Q: What does ML-r2SCAN+rVV10 with HSE06 band edges give for monoclinic ZrS3(001) deposited on hexagonal MoS2(0001)?
A: The valence offset (film less substrate) is -1.06 eV.